In place of calculations or measurements, all entries below give a machine-learned model's estimate of what the named method would yield. Some random noise has been added.

Our ML-HSE06 estimate of the attachment energy (one extra neutral interstitial joining a neutral cluster, positive if bound) for the complex formed when the Nb interstitial joins a single S4V defect in Ge (Fd-3m) is 2.2 eV.
The predicted defect-defect binding energy for the nearest-neighbour configuration of the Y_Si substitutional defect and the C_Ge substitutional defect in SiGe, ordered as zinc blende (the real alloy is random) (remark: all defects neutral), using ML-HSE06, is 1.75 eV.
This section concerns the Mn interstitial with substitutional In as its nearest neighbour in Si (Fd-3m), whose pair binding strength (energy by which the neutral pair lies below its separate neutral constituents) in ML-HSE06 is 1.0 eV.
[ML-HSE06] The complex binding energy (sum of the two neutral formation energies minus that of the neutral pair) for a defect pair in SiGe, ordered as zinc blende (the real alloy is random) with Ni at a site normally held by Si next to a single Ag atom replacing Ge is 0.4 eV.
When a substitutional Ca atom and Ru on the Si sublattice in adjacent positions in the Si (Fd-3m) lattice is treated with ML-HSE06, the pair dissociation energy (energy needed to split the neutral pair into isolated neutral defects) is 1.91 eV.
Result for Cl at an interstitial site held at a vacancy with two Sb on neighbouring lattice sites in silicon, ML-HSE06 level, attachment energy (one extra neutral interstitial joining a neutral cluster, positive if bound): 2.9 eV.
Estimated defect-defect binding energy for the nearest-neighbour configuration of the Hf-on-Ge substitution and one Nb atom in place of a host Ge atom in germanium (remark: all defects neutral) (ML-HSE06): 1.9 eV.
